## As₈Co₃Ni (space group Pm3̄m, #221), pair of Co_Ni and Ni_Co antisite defects, charge: 0
ML-r2SCAN meta-GGA results
site-exchange energy for two neighboring atoms: 0.30 eV

## Ba2SeS (space group Pmc21), S and Se on each other's sites, charge: 0
ML-r2SCAN+rVV10 results
site-exchange energy for two neighboring atoms: 0.00 eV

## CsO₆Po₂ (space group Fd3̄m, #227), pair of Cs_Po and Po_Cs antisite defects, charge: 0
ML-r2SCAN meta-GGA results
site-exchange energy for two neighboring atoms: 4.15 eV

## Zr4Al3 (space group P6/mmm), Al and Zr on each other's sites, charge: 0
ML-r2SCAN meta-GGA results
site-exchange energy for two neighboring atoms: 2.48 eV

## O₅Ti₂Zn₂ (space group C2/m, #12), pair of Zn_Ti and Ti_Zn antisite defects, charge: 0
ML-r2SCAN+U results
site-exchange energy for two neighboring atoms: 0.64 eV

## LaLuO3 (space group Pnma), La and Lu on each other's sites, charge: 0
ML-r2SCAN meta-GGA results
site-exchange energy for two neighboring atoms: 1.78 eV

## FeS₆V₃ (space group P6₃22, #182), Fe–V exchange defect, charge: 0
ML-r2SCAN meta-GGA results
site-exchange energy for two neighboring atoms: 0.85 eV

## CrO₆SbZn₂ (space group C2/m, #12), pair of Cr_Sb and Sb_Cr antisite defects, charge: 0
ML-r2SCAN+U results
site-exchange energy for two neighboring atoms: 0.95 eV